| crystal | space group | case | functional | remark | result |
|---|---|---|---|---|---|
| Ga3 In1 S4 | #24 | - | ML-DD-RSH-CAM with spin-orbit coupling | - | predicted bandgap energy 2.65 eV |
| interface of AlAsSb (81.25% Sb) with AlGaSb (62.5% Al), pseudomorphic on InP(001) | - | - | ML-HSE06 + SOC | this method failed a lab check | conduction band lineup (Al<sub>0.625</sub>Ga<sub>0.375</sub>Sb measured from AlAs<sub>0.1875</sub>Sb<sub>0.8125</sub>) 0.02 eV |
| CsTi2Co2Rh | I-42m | (103) surface | ML-DFT (r2SCAN) | - | specific surface energy 0.74 J/m2 |
| Li1 O7 P2 Y1 | #4 | - | ML-DD-RSH-CAM with spin-orbit coupling | - | predicted bandgap energy 10.34 eV |
| amorphous Cu53La33P14 oxide | - | - | ML-r2SCAN+rVV10 | a learned potential made the glass | mass density 5.54 g/cc |
| Ag2 Al1 Au1 F6 | #12 | - | ML-DFT (r2SCAN) | - | predicted bandgap energy 1.72 eV |
| Gd3 N1 O1 S2 | #12 | Gd vacancy | ML-hybrid DFT (HSE06) | further charges may be stable | E(0/+) - E<sub>VBM</sub> 1.18 eV |
| Ge2 O25 Ra2 Si10 | #1 | (12-2) surface plane | ML-DFT (r2SCAN) | - | specific surface energy 1.17 J/m2 |
| amorphous hafnium oxide/Co<sub>3</sub>Sc interface | - | - | ML-DFT (r2SCAN) | a learned potential made the glass | unrelaxed W<sub>sep</sub> 3.36 J/m2 |
| Pb1 Si3 Ta2 | #59 | - | ML-DFT-PBEsol | - | intrinsic resistivity at 300 K 32.2 uOhm cm |
| amorphous Bi<sub>13</sub>Sb<sub>19</sub>Se<sub>11</sub>Te<sub>57</sub> | - | - | ML-r2SCAN+rVV10 | a learned potential made the glass | energy of formation -0.04 eV atom⁻¹ |
| B2 Ba2 Mn1 O6 | #166 | - | ML-r2SCAN+U | - | hole mass 2.54 m0 |